Estimates for ideal, clean interfaces

At the ML-estimated r2SCAN+rVV10 level, KAlF4(001) (P4/mbm) on K2PtS2(001) (Immm) shows a work of separation per unit area of 0.77 J m-2.

According to ML-estimated r2SCAN+rVV10, Pm-3m TiIr3(110) on I41/a BaMoO4(001) (remark: this method failed a lab check: work of separation) has a work of separation per unit area of 1.22 J m-2.

At the ML-estimated r2SCAN+rVV10 level, R-3m RbLaSe2(0001) on C2/m In2Ge2O7(010) shows a work of separation per unit area of 0.59 J m-2.

According to ML-estimated r2SCAN+rVV10, Pt2Si(100) (I4/mmm) on BeF2(10-10) (P3121) (remark: this method failed a lab check: work of separation) has a work of separation per unit area of 0.39 J m-2.

At the ML-estimated r2SCAN+rVV10 level, Ni(111) deposited on molybdenum disilicide-type MoSi2(110) (remark: this method has passed no lab check, and failed one on pairs that react) shows an interface separation energy of 4.37 J m-2.

At the ML-estimated r2SCAN+rVV10 level, Cmmm Nb5B6(010) on Pm-3m CsBr(110) (remark: this method failed a lab check: work of separation) shows a work of separation per unit area of 0.56 J m-2.

At the ML-estimated r2SCAN+rVV10 level, Li(110) deposited on CrB-type NbB(111) (remark: this method has passed no lab check, and failed one on pairs that react) shows an interface separation energy of 2.16 J m-2.

At the ML-estimated r2SCAN+rVV10 level, Zr(0001) deposited on rock salt-type ZrC(110) (remark: this method has passed no lab check, and failed one on pairs that react) shows an interface separation energy of 4.54 J m-2.

According to ML-estimated r2SCAN+rVV10, Na(110) deposited on In2O3(110) (bixbyite type) (remark: this method failed a lab check: a work of adhesion's change between two substrates) has an interface separation energy of 1.67 J m-2.

According to ML-estimated r2SCAN+rVV10, Al(001) deposited on TaN(10−11) (ε-TaN type) (remark: this method has passed no lab check, and failed one on pairs that react) has an interface separation energy of 2.64 J m-2.

At the ML-estimated r2SCAN+rVV10 level, K(111) (Im-3m) on CaMg2As2(0001) (P-3m1) (remark: this method failed a lab check: work of separation) shows a work of separation per unit area of 0.36 J m-2.

At the ML-estimated r2SCAN+rVV10 level, TbHg(110) (Pm-3m) on VP(10-10) (P63/mmc) shows a work of separation per unit area of 2.34 J m-2.